Values estimated by a neural network for possibly hypothetical materials (not first-principles results).

compound  space group  case  functional  result
tetragonal Cu6PrSe6  No. 81  (110) surface plane  an ML model of the study of adsorption in HSE06+D4 (starting from r²SCAN's structures)  adsorption energy of H by HSE06+D4 -0.26 eV
Rh2In5  C2/c  (20-1) surface  ML-RPBE  adsorption energy of O by RPBE 0.60 eV
Ti2Rh5As  Pbam  (041) surface  ML-r²SCAN  adsorption energy of O by r2SCAN -1.06 eV
SrAs2O6  P-31m  (10-13) surface  ML-RPBE  adsorption energy of O by RPBE 3.11 eV
TaRh$_{3}$Pd$_{4}$Ir$_{8}$(111) slab  P1  -  ML-RPBE  adsorption energy of CO by RPBE -1.89 eV
Ta$_{3}$Te(110) slab  Pm$\bar{3}$n  -  ML-RPBE  adsorption energy of OH by RPBE -1.79 eV
CaTi$_{2}$CrC$_{3}$(11$\bar{2}$0) slab  R$\bar{3}$m  -  ML-RPBE  adsorption energy of O by RPBE -2.52 eV
HfTaTe  P4/nmm  (102) surface  ML-r²SCAN  adsorption energy of H by r2SCAN -0.84 eV
Bi$_{3}$TeSe$_{6}$(10$\bar{1}$) slab  P2$_{1}$/m  -  ML-BEEF-vdW, on RPBE's structures  adsorption energy of H by BEEF-vdW 0.28 eV
ZrS(11$\bar{2}$0) slab  P$\bar{6}$m2  -  ML-RPBE  adsorption energy of H by RPBE -0.78 eV
Ag3Sn  Pm-3m  (111) surface  ML-RPBE  adsorption energy of H by RPBE 0.32 eV
ThCr2Si2-type HoIr$_{2}$Si$_{2}$(103) slab  -  -  ML-RPBE  adsorption energy of H by RPBE -0.43 eV